Within an ML model of a dielectric-dependent hybrid + spin-orbit coupling, KNb0.5Sb0.5O3/Ba0.5Sr0.5Zr0.75Sn0.25O3 on LaScO3(001) (remark: this method failed a lab check) is found to have an electron barrier from the first layer into the second of 1.81 eV. Within ML-r²SCAN+rVV10 with HSE06 band edges, a Ti5Si4 (001) contact on Y2SiO5 (10-1) (remark: this method failed a lab check) is found to have an electron barrier of 1.82 eV. Within ML-r²SCAN+rVV10, Ta3N5 (110) with a Mg (10-10) overlayer (remark: this method failed a lab check) is found to have a work of separation of 1.53 J/m². V3Si on InAlP2(001) was studied in ML-DFT (r2SCAN), where its interface energy equals 0.36 J/m².